Predictions of a model fitted to DFT for materials that may not exist (not first-principles results)

Formula & Symmetry & Theory & Remark & Result \\
\hline
Ba2RuIr3As4 & P-4m2 & ML-r²SCAN & - & electronic density of states N(E_F) with SO coupling 0.401 per eV per atom \\
ZnAl5 & Cmmm & ML-r²SCAN & - & −ε_1/ε_2 at 633 nm 1.22 \\
CdNi6TePd5 & P-43m & ML-r²SCAN & probably metallic, and in good metals electrons carry most of the heat & lower limit of lattice thermal conductivity 0.87 W/(m·K) \\
ScAuGa & F-43m & ML-r²SCAN & - & Poisson ratio (ν) 0.370 \\
BaGa3 & P63/mmc & ML-r²SCAN & - & CIE L* 76.3 \\
Ba2CaS3 & P-3m1 & ML-r2SCAN+rVV10 and r2SCAN & - & α_e 1.94 \\
Ag2Zn3(P2O7)2 & P-1 & ML-r2SCAN+U and HSE06 & - & position of the strongest infrared absorption band 1062 1/cm \\
CsTbCdTe3 & Cmcm & ML-r2SCAN+rVV10 & 4f levels left out & linear pressure coefficient of E_g -98 meV/GPa \\
Cu12Si5 & I4/m & ML-r²SCAN & - & interband ε_2 at 1.5 eV 25.7 \\
Mg4MnTe5 & I-4 & ML-r2SCAN+rVV10 and HSE06 & - & (k_t²)_max 0.53 % \\
CsBa3EuTlSe4Br4 & P1 & ML-r2SCAN+rVV10 and r2SCAN & - & intensity of the strongest infrared line 255 km/mol \\
Hf7Zr10Ti14Si21 & P4/mmm & ML-r²SCAN & - & estimated band gap in the presence of spin-orbit coupling 0.00 eV \\